Estimated by a model fitted to DFT

TaN(10-11) (P-6m2) grown on MgPd(111) (Pm-3m) | ML-estimated r2SCAN+rVV10 | interface separation energy: 3.36 J/m^2
ScB2(0001) (P6/mmm) grown on Pt(111) (Fm-3m) | ML-estimated r2SCAN+rVV10 | interface separation energy: 5.64 J/m^2
HfC(100) (Fm-3m) grown on Sb2Se3(100) (Pnma) | ML-estimated r2SCAN+rVV10 (remark: this method failed a lab check: work of separation) | interface separation energy: 0.57 J/m^2
Co2AlSi2(01-11) (P-3m1) grown on SnO2(101) (P4_2/mnm) | ML-estimated r2SCAN+rVV10 (remark: this method failed a lab check: work of separation) | interface separation energy: 2.28 J/m^2
Ni5Ge3(100) (C2) grown on HfB2(10-11) (P6/mmm) | ML-estimated r2SCAN+rVV10 | interface separation energy: 4.34 J/m^2
ZrSi2(001) (Cmcm) grown on Y2C(0001) (R-3m) | ML-estimated r2SCAN+rVV10 | interface separation energy: 2.41 J/m^2
RuAl(100) (Pm-3m) grown on CaS(100) (Fm-3m) | ML-estimated r2SCAN+rVV10 (remark: this method failed a lab check: work of separation) | interface separation energy: 1.87 J/m^2
Ni2Ge(001) (Pnma) grown on Ta5Ge3(110) (I4/mcm) | ML-estimated r2SCAN+rVV10 | interface separation energy: 4.49 J/m^2
P6/mmm YB2(10-11) on R-3m AgInO2(01-12) | ML-estimated r2SCAN+rVV10 (remark: this method failed a lab check: work of separation) | interface separation energy: 2.82 J/m^2
HfN(100) (Fm-3m) grown on Zr(0001) (P6_3/mmc) | ML-estimated r2SCAN+rVV10 | interface separation energy: 3.11 J/m^2
Ibam V6Si5(010) on P4/mmm NbIr(110) | ML-estimated r2SCAN+rVV10 | interface separation energy: 4.79 J/m^2
In(110) (I4/mmm) grown on Ni5Ge3(110) (C2) | ML-estimated r2SCAN+rVV10 | interface separation energy: 2.2 J/m^2
Pd3Sn(100) (Pm-3m) grown on Rh(111) (Fm-3m) | ML-estimated r2SCAN+rVV10 | interface separation energy: 3.85 J/m^2
I4/mmm VNi3(001) on I4/mcm Co2B(211) | ML-estimated r2SCAN+rVV10 | interface separation energy: 5.53 J/m^2
Ti5Te4(110) (I4/m) grown on LuMg(100) (Pm-3m) | ML-estimated r2SCAN+rVV10 | interface separation energy: 1.69 J/m^2
Mo2N(100) (I4_1/amd) grown on SrHg(110) (Pm-3m) | ML-estimated r2SCAN+rVV10 | interface separation energy: 1.86 J/m^2
Sc(0001)–Li3PO4(110) interface | ML-estimated r2SCAN+rVV10 (remark: this method failed a lab check: a work of adhesion's change between two substrates) | work of interfacial separation per unit area: 0.91 J/m^2
LaMg2(100) (Fd-3m) grown on TiO(20-1) (C2/m) | ML-estimated r2SCAN+rVV10 | interface separation energy: 1.8 J/m^2
TiSi2(010) (Fddd) grown on PbS(111) (Fm-3m) | ML-estimated r2SCAN+rVV10 (remark: this method failed a lab check: work of separation) | interface separation energy: 1.05 J/m^2
Ir2P(111) (Fm-3m) grown on AuZn(111) (Pm-3m) | ML-estimated r2SCAN+rVV10 | interface separation energy: 2.73 J/m^2
P-3m1 Ta2C(01-11) on Pm-3m Cu3Au(110) | ML-estimated r2SCAN+rVV10 | interface separation energy: 3.16 J/m^2
Co(0001) (P6_3/mmc) grown on Ru7B3(11-20) (P6_3mc) | ML-estimated r2SCAN+rVV10 | interface separation energy: 4.75 J/m^2
P63/mmc RhTe(10-11) on R-3m Ba2PCl(01-12) | ML-estimated r2SCAN+rVV10 (remark: this method failed a lab check: work of separation) | interface separation energy: 0.81 J/m^2
TaAs(103) (I4_1md) grown on HfB2(10-11) (P6/mmm) | ML-estimated r2SCAN+rVV10 | interface separation energy: 2.5 J/m^2
ZrB2(0001) (P6/mmm) grown on BaPd(010) (Cmcm) | ML-estimated r2SCAN+rVV10 | interface separation energy: 1.9 J/m^2
Hf3Te2(001) (I4/mmm) grown on CuGaO2(01-12) (R-3m) | ML-estimated r2SCAN+rVV10 (remark: this method failed a lab check: work of separation) | interface separation energy: 0.44 J/m^2
Hf2Si(101) (I4/mcm) grown on C(110) (Fd-3m) | ML-estimated r2SCAN+rVV10 (remark: this method failed a lab check: work of separation) | interface separation energy: 4.48 J/m^2
LaMg(110) (Pm-3m) grown on MoO2(100) (P4_2/mnm) | ML-estimated r2SCAN+rVV10 | interface separation energy: 2.71 J/m^2
SiTe2(10-10) (P-3m1) grown on Ti(0001) (P6_3/mmc) | ML-estimated r2SCAN+rVV10 | interface separation energy: 2.79 J/m^2
TaO2(110) (P4_2/mnm) grown on SrZrO3(110) (Pm-3m) | ML-estimated r2SCAN+rVV10 (remark: this method failed a lab check: work of separation) | interface separation energy: 1.36 J/m^2
Re(10-11) (P6_3/mmc) grown on Cr2AlC(10-10) (P6_3/mmc) | ML-estimated r2SCAN+rVV10 | interface separation energy: 3.34 J/m^2
ZrTe3(001) (P2_1/m) grown on Nb3B4(101) (Immm) | ML-estimated r2SCAN+rVV10 | interface separation energy: 1.83 J/m^2